formula  symmetry  theory  G [GPa]
Sn$_2$Nd$_2$GeCl$_2$O$_8$  C2, No. 5  ML-r2SCAN+rVV10  45.4